Values estimated by a neural network for real and hypothetical materials (not calculations):

formula & functional & remark & ΔE$_{form}$ [eV per atom] \\
\hline
amorphous B–C–N–H (69 at.% B, 4 at.% C, 6 at.% N and 21 at.% H, density 2.205 g/cm³) & ML-r2SCAN+rVV10 & a learned potential made the glass & 0.05 \\
amorphous As$_{33}$Ge$_{29}$Se$_{38}$ & ML-r2SCAN+rVV10 & a learned potential made the glass & -0.05 \\
amorphous In$_{17}$Sb$_{47}$Te$_{36}$ & ML-r2SCAN+rVV10 & a learned potential made the glass & -0.05 \\
amorphous SiZrO$_x$N$_y$ (Si:Zr = 87:13, O:N = 16:84) & ML-r2SCAN+rVV10 & a learned potential made the glass & -1.41 \\
amorphous TiO$_x$N$_y$ (O:N = 70:30) & ML-r2SCAN+rVV10 & a learned potential made the glass & -2.65 \\
amorphous Al$_{23}$N$_{13}$W$_{43}$Zr$_{21}$ & ML-r²SCAN & a learned potential made the glass & -0.19 \\
amorphous Zr$_{0.7}$Y$_{0.3}$O$_{1.85}$ & ML-r2SCAN+rVV10 & a learned potential made the glass & -3.74 \\
amorphous W44In25Sn16Zn15 oxide & ML-r2SCAN+rVV10 & a learned potential made the glass & -2.03 \\
amorphous Zr85Co15 oxide & ML-r2SCAN+rVV10 & a learned potential made the glass & -3.46 \\
Cu$_{11}$La$_{16}$Ni$_{33}$Ti$_{40}$ glass & ML-r²SCAN & a learned potential made the glass & -0.12 \\
amorphous SiKO$_x$N$_y$ (Si:K = 88:12, O:N = 77:23) & ML-r2SCAN+rVV10 & a learned potential made the glass & -2.43 \\
amorphous Zr54Al46 oxynitride with 70% N & ML-r2SCAN+rVV10 & a learned potential made the glass & -2.06 \\